Machine-learning estimates, not calculations

With surrogate r2SCAN+rVV10, we obtain for Al4C3(0001) (R-3m) on an As2SO6(001) (P2_12_12) substrate a work of separation (WoS) of 0.5 J/m^2. Calculations on Mo3Al2C(110) (P4_132) on an Ag2MoO4(110) (Fd-3m) substrate with surrogate r2SCAN+rVV10 (remark: this method failed a lab check: work of separation) yield a work of separation (WoS) of 2.5 J/m^2. Calculations on PrB6(111) (Pm-3m) on a LaCu2(0001) (P6/mmm) substrate with surrogate r2SCAN+rVV10 yield a work of separation (WoS) of 2.3 J/m^2. With surrogate r2SCAN+rVV10, we obtain for Zr5Al3C(0001) (P6_3/mcm) on a CdS(111)A (F-43m) substrate (remark: this method failed a lab check: work of separation) a work of separation (WoS) of 2.2 J/m^2. Calculations on P6/mmm YSi2(11-20) on P63/mmc Cd(0001) with surrogate r2SCAN+rVV10 yield a work of separation (WoS) of 1 J/m^2. Calculations on Sc(0001) in contact with YB6(111) (calcium hexaboride structure) with surrogate r2SCAN+rVV10 (remark: this method has passed no lab check, and failed one on pairs that react) yield an interfacial cleavage energy of 3.1 J/m^2. With surrogate r2SCAN+rVV10, we obtain for Fd-3m LaPt2(110) on Pm-3m TlCl(110) (remark: this method failed a lab check: work of separation) a work of separation (WoS) of 1.4 J/m^2. Calculations on Bi4Se3(0001) (R-3m) on a ZnTe(110) (F-43m) substrate with surrogate r2SCAN+rVV10 (remark: this method failed a lab check: work of separation) yield a work of separation (WoS) of 0.3 J/m^2. Calculations on MgAu(100) (Pm-3m) on a Fe3Al2Si4(021) (Cmcm) substrate with surrogate r2SCAN+rVV10 yield a work of separation (WoS) of 2.4 J/m^2. With surrogate r2SCAN+rVV10, we obtain for P41212 Ti5Si4(100) on P4/mbm Nb3B2(100) a work of separation (WoS) of 4.8 J/m^2. Calculations on I4/mmm VNi3(101) on Pnma GeSe(001) with surrogate r2SCAN+rVV10 (remark: this method failed a lab check: work of separation) yield a work of separation (WoS) of 2.8 J/m^2. Calculations on LiCl(100) (Fm-3m) on a HoN(100) (Fm-3m) substrate with surrogate r2SCAN+rVV10 yield a work of separation (WoS) of 0.9 J/m^2. Calculations on LaBi(100) (Fm-3m) on a Tb(10-11) (P6_3/mmc) substrate with surrogate r2SCAN+rVV10 yield a work of separation (WoS) of 1.5 J/m^2. With surrogate r2SCAN+rVV10, we obtain for Ag3Sn(001) (Pmmn) on a Cr3C2(101) (Pnma) substrate a work of separation (WoS) of 2.6 J/m^2. With surrogate r2SCAN+rVV10, we obtain for CuPN2(110) (I-42d) on a CaSO4(010) (Cmcm) substrate a work of separation (WoS) of 0.4 J/m^2. With surrogate r2SCAN+rVV10, we obtain for Mn2Au(110) (I4/mmm) on a Ta(110) (Im-3m) substrate a work of separation (WoS) of 3.9 J/m^2. Calculations on I4/mmm TiAl3(001) on I4/mcm Fe2B(001) with surrogate r2SCAN+rVV10 yield a work of separation (WoS) of 4.3 J/m^2. With surrogate r2SCAN+rVV10, we obtain for NdSb(100) (Fm-3m) on an YB4(001) (P4/mbm) substrate a work of separation (WoS) of 2 J/m^2. With surrogate r2SCAN+rVV10, we obtain for TiN(001) in contact with Ta-terminated Ta2B(001) (CuAl2 structure) (remark: this method has passed no lab check, and failed one on pairs that react) an interfacial cleavage energy of 3.8 J/m^2. Calculations on In(101) in contact with Al2SiO5(001) (andalusite structure) with surrogate r2SCAN+rVV10 (remark: this method failed a lab check: a work of adhesion's change between two substrates) yield an interfacial cleavage energy of 0.8 J/m^2. With surrogate r2SCAN+rVV10, we obtain for Ti3AlN(100) (Pm-3m) on a V(110) (Im-3m) substrate a work of separation (WoS) of 4 J/m^2. With surrogate r2SCAN+rVV10, we obtain for Mo2GaC(10-12) (P6_3/mmc) on a Mo2C(101) (Pbcn) substrate a work of separation (WoS) of 4.9 J/m^2. With surrogate r2SCAN+rVV10, we obtain for NiAl(110) in contact with Ti-terminated Ti2AlC(0001) (211 MAX structure) (remark: this method has passed no lab check, and failed one on pairs that react) an interfacial cleavage energy of 4.2 J/m^2. Calculations on PtAl(110) (P2_13) on a FePt(001) (P4/mmm) substrate with surrogate r2SCAN+rVV10 yield a work of separation (WoS) of 3.7 J/m^2.